Surrogate-model predictions

NbRu(110)/Nb<sub>3</sub>B<sub>2</sub>(100); surrogate r2SCAN+rVV10; work of interfacial separation: 5.06 J/m²
P63/mmc Nb2GaC(0001) on I-4 InPS4(100); surrogate r2SCAN+rVV10 (remark: this method failed a lab check: work of separation); work of interfacial separation: 3.14 J/m²
P42/nmc ZrO2(001) on R-3c PrAlO3(01-12); surrogate r2SCAN+rVV10; work of interfacial separation: 2.03 J/m²
PdAs<sub>2</sub>(110)/BaNb<sub>7</sub>O<sub>9</sub>(001); surrogate r2SCAN+rVV10; work of interfacial separation: 0.92 J/m²
LiGa(110)/WTe<sub>2</sub>(001); surrogate r2SCAN+rVV10; work of interfacial separation: 0.56 J/m²
YIr<sub>2</sub>(110)/Nb<sub>3</sub>Pt(110); surrogate r2SCAN+rVV10; work of interfacial separation: 5.77 J/m²
cubic C(111)/hexagonal Si<sub>3</sub>N<sub>4</sub>(0001); surrogate r2SCAN+rVV10; work of interfacial separation: 5 J/m²
Fm-3m PtSn2(110) on C2/c BiO2(11-1); surrogate r2SCAN+rVV10 (remark: this method failed a lab check: work of separation); work of interfacial separation: 1.6 J/m²
MgAg(100)/InPO<sub>4</sub>(010); surrogate r2SCAN+rVV10 (remark: this method failed a lab check: work of separation); work of interfacial separation: 2.19 J/m²
Sr(001)/YAlO<sub>3</sub>(010); surrogate r2SCAN+rVV10 (remark: this method failed a lab check: a work of adhesion's change between two substrates); work of separation (WoS): 2.38 J/m²
ZrH<sub>2</sub>(101)/Hf<sub>3</sub>Te<sub>2</sub>(001); surrogate r2SCAN+rVV10; work of interfacial separation: 0.62 J/m²
InS(010)/AlSb(111)B; surrogate r2SCAN+rVV10; work of interfacial separation: 0.78 J/m²